Properties predicted by machine learning for materials that may not exist (not calculations)

Task: estimate the ML-r2SCAN+rVV10 with HSE06 band edges result for monolayer InSe/Os(10-10) (remark: this method failed a lab check).
Answer: barrier height ΦBn 1.02 eV

Task: estimate the ML-r2SCAN+rVV10 with HSE06 band edges result for monolayer PbI2 on Zn(10-10) (remark: this method failed a lab check).
Answer: barrier height ΦBn 0.01 eV

Task: estimate the ML-r2SCAN+rVV10 with HSE06 band edges result for monolayer SnO/Cu(111) (remark: this method failed a lab check).
Answer: barrier height ΦBn 1.47 eV

Q: What does ML-r2SCAN+rVV10 with HSE06 band edges give for monolayer MoSi2N4/Pt3Sn(111) (remark: this method failed a lab check)?
A: The barrier height ΦBn is 0.95 eV.

Task: estimate the ML-r2SCAN+rVV10 with HSE06 band edges result for monolayer SnS/Ta(111) (remark: this method failed a lab check).
Answer: barrier height ΦBn 0.95 eV

Task: estimate the ML-r2SCAN+rVV10 with HSE06 band edges result for monolayer WS2/Cu(100) (remark: this method failed a lab check).
Answer: barrier height ΦBn 0.64 eV

Task: estimate the ML-r2SCAN+rVV10 with HSE06 band edges result for monolayer phosphorene/HfN(100) (remark: this method failed a lab check).
Answer: barrier height ΦBn 0.20 eV

Q: What does ML-r2SCAN+rVV10 with HSE06 band edges give for monolayer arsenene on Ag(110) (remark: this method failed a lab check)?
A: The barrier height ΦBn is 0.50 eV.